1. bilayer of GeCoF$_{4}$: ML-r²SCAN+rVV10 (remark: this method failed a lab check) work of separation 0.33 J/m2
2. Tl$_{2}$Cu$_{2}$Nb$_{3}$ [P4/nmm], $\mathrm{V_{Cu}}^{0}$ defect, Cu-rich: ML-DFT-r2SCAN defect formation enthalpy ΔH$_{f}$ 0.8 eV